Surrogate-model predictions

diamond-cubic Ge (Fd-3m), indium substituting for germanium paired with an iron atom at an interstitial site by surrogate HSE06 (remark: shallow levels aren't counted) -> transition level above valence band (+1/0) 0.02 eV
monoclinic HfO2 (P21/c), Lu at a site normally held by Hf next to the Mg_Hf substitutional defect by ML-HSE06 (remark: shallow levels aren't counted) -> ε(+2/+1) referenced to the valence band edge 0.17 eV
θ-Al2O3, nearest-neighbor pair of a S_O substitution and C substituting for O by ML-predicted HSE06 (remark: shallow levels aren't counted) -> position of the +2/0 level above the VBM 2.53 eV
β-Ga2O3 (C2/m), complex of an As_O substitution and Mn on the Ga site by estimated HSE06 (remark: shallow levels aren't counted) -> thermodynamic charge transition level (+5/+4) from the valence band 0.74 eV
2H-WS2 (P63/mmc), complex of Li on the W sublattice and C at a site normally held by S at nearest-neighbour separation by ML-HSE06 (remark: shallow levels aren't counted) -> energy of the 0/-1 transition above the valence band top 0.57 eV
hexagonal La2O3, C occupying one La site as a nearest neighbour of P at a site normally held by O by surrogate HSE06 (remark: shallow levels aren't counted) -> location of ε(-2/-4) above the valence band edge 4.27 eV
SiGe, ordered as zinc blende (the real alloy is random), As on Si's site next to interstitial Ni by ML-predicted HSE06 (remark: shallow levels aren't counted) -> location of ε(+1/0) above the valence band edge 1.02 eV
bixbyite In2O3 (Ia-3), complex of Be in place of one In atom and a C atom occupying an In site by surrogate HSE06 (remark: shallow levels aren't counted) -> energy of the +2/+1 transition above the valence band top 0.88 eV